Crystal, Symmetry, Case, Functional, Remark, Result
La3ZnScS7, P63, -, ML-evGW0, -, predicted band gap 3.61 eV
KTaO3/K0.5Na0.5Ta0.25Nb0.75O3 on PbSn0.5Ti0.5O3(001), -, -, an ML model of a dielectric-dependent hybrid + spin-orbit coupling, this method failed a lab check, hole barrier from the first layer into the second -0.17 eV
Na2LaPuS4, P2/m, -, ML-DFT-r2SCAN, -, hole mass 2.87 m_e
La2CuZn4Al3, P-4m2, -, ML-DFT-r2SCAN, -, predicted band gap 0.00 eV
ZrTi2Ga5, I4/mmm, -, ML-DFT-r2SCAN, -, plasma frequency 4.08 eV
GaN(0001) with a Eu overlayer, -, -, ML-r2SCAN with HSE06 band edges, this method failed a lab check, electron barrier 0.47 eV
MgS (magnesium sulphide), P3m1, point defect S(Mg), ML-DFT-HSE06, further charges may be stable, transition level above valence band (0/-1) 2.52 eV
"amorphous silicon aluminum boron oxynitride (Al/(Si+Al+B) = 0.31, B/(Si+Al+B) = 0.1, N/(N+O) = 0.11)", -, -, ML-DFT-r2SCAN, a learned potential made the glass, static dielectric constant 5.21
C4H14CaN2O7, P-1, -, ML-r2SCAN+rVV10, -, bulk modulus 23.0 GPa
RuP (ruthenium monophosphide), Pnma, -, ML-DFT-r2SCAN, -, plasma frequency 2.06 eV
InF3 (indium(III) fluoride), R-3c, "point defect Zn(In), in the growth limit that most favours this defect", ML-r2SCAN with HSE06 band edges, further charges may be stable, formation energy with Fermi level in mid gap 0.68 eV
Fe6Al2C, I4/mmm, -, ML-DFT-PBEsol, -, phonon-limited resistivity at 300 K 69 μΩ cm